## scandium tin antimonide (ScSn3Sb2) (P4/nmm)
ML-r2SCAN results
density of states at the Fermi level: 0.42 per eV per atom

## GdFeOTe2 (C2/m)
ML-r2SCAN results
density of states at the Fermi level: 0.29 per eV per atom

## SrPd2La4 intermetallic (C2/m)
ML-r2SCAN results
density of states at the Fermi level: 0.9 per eV per atom

## La2Y6Ga25Ni5 (Immm)
ML-r2SCAN results
density of states at the Fermi level: 0.28 per eV per atom